Surrogate-model predictions

Calculations on a copper diselenide (001)/NbRh₃ (100) stack with ML-r2SCAN+rVV10 yield a W_sep of 3.6 J m-2.
Calculations on a copper disulfide (110)/zirconium tritelluride (001) stack with ML-r2SCAN+rVV10 yield a W_sep of 0.35 J m-2.
With ML-r2SCAN+rVV10, we obtain for a dititanium nitride (110)/dimolybdenum nitride (001) stack a W_sep of 4.73 J m-2.
Calculations on the titanium (0001)/zircon-type yttrium phosphate (100) interface with ML-r2SCAN+rVV10 (remark: this method failed a lab check: a work of adhesion's change between two substrates) yield a W_sep of 1.59 J m-2.
With ML-r2SCAN+rVV10, we obtain for Rh(111) on Ta-ended Ta2N(0001) (ε-Fe2N structure) (remark: this method has passed no lab check, and failed one on pairs that react) a W_sep of 6.33 J m-2.
Calculations on a lanthanum yttrium oxide (100)/magnesium orthogermanate (110) stack with ML-r2SCAN+rVV10 yield a W_sep of 2.77 J m-2.
With ML-r2SCAN+rVV10, we obtain for a Ti₆Ge₅ (010)/zinc oxide (101̄0) stack (remark: this method failed a lab check: work of separation) a W_sep of 1.87 J m-2.
With ML-r2SCAN+rVV10, we obtain for Pm-3m Ni3Si(111) on Pm-3m NdHg(111) a W_sep of 2.67 J m-2.
With ML-r2SCAN+rVV10, we obtain for a strontium oxide (100)/zirconium triselenide (101) stack a W_sep of 0.42 J m-2.
Calculations on a ditungsten boride (101)/monoclinic molybdenum dioxide (101̄) stack with ML-r2SCAN+rVV10 yield a W_sep of 3.09 J m-2.
With ML-r2SCAN+rVV10, we obtain for a BaMoO₃ (100)/vanadium (100) stack a W_sep of 3.95 J m-2.
With ML-r2SCAN+rVV10, we obtain for a Pd₃B (001)/tetrapalladium sulfide (100) stack a W_sep of 3.19 J m-2.